Nominal ML-estimated polycrystalline bulk modulus of Cr2Zn0.1Hg0.9Se4: 71 gigapascals

Nominal ML-estimated energy gap of BiOBr0.13I0.87: 1.8 electronvolts

Nominal ML-estimated average atomic volume of Zn17Ca12O29: 10.96 Å³

Nominal ML-estimated resistivity of CaCo1.469Pt0.2737Ni0.1173As2: 109 μΩ cm

Nominal ML-estimated shear modulus of CdNaF3: 17.1 GPa

Nominal ML-estimated shear modulus of GaHS2: 21.1 GPa

Nominal ML-estimated energy gap of CoLa2Sr2O6: 2.4 electronvolts

Nominal ML-estimated highest optical phonon frequency of Cd2AlO4: 753 cm^-1

Nominal ML-estimated lattice thermal conductivity of Fe2SnNb: 5.8 W/(m K)

Nominal ML-estimated lattice thermal conductivity of Ge2RuTe: 4.2 W/(m K)

Nominal ML-estimated Debye temperature of Cr1.81Fe0.19GeC: 503 K

Nominal ML-estimated elastic constant C44 of T2-phase Ta5GeB2: 180 GPa